Approximate values from a learned model for real and hypothetical materials (not simulated directly):

We ran ML-r2SCAN on tetragonal YPd$_2$As$_2$ (001) (No. 129) and found that its electron work function is 4.59 eV.